Estimates, from a fitted model

# ML-estimated elastic constant C12 [GPa]; ML-estimated volume per atom [Å³]
rubidium barium fluoride (RbBaF3) 22.0, 22
Cs2Ca2MnF10 25.8, 16.9
Fe3Al2(GeO4)3 119, 10.0
intermetallic Sn0.75Pb0.25 (Fm-3m) 46.7, 28